compound; space group; functional; interband ε_2 at 1.5 eV
LaPd5Al2; #139; ML-DFT-r2SCAN; 18.5
Ca4Ru2Zn; #166; ML-DFT-r2SCAN; 20.5
CuNi4InSe8; #216; ML-DFT-r2SCAN; 17.9
NiRuGa2; #123; ML-DFT-r2SCAN; 20.4
Rh2PtP; Pnma; ML-DFT-r2SCAN; 29.7
LaAgCu4Sn2; R-3m; ML-DFT-r2SCAN; 22.2
Co3RhS8; #12; ML-r2SCAN+rVV10; 12.7
Ba13Sr2; #2; ML-DFT-r2SCAN; 14.7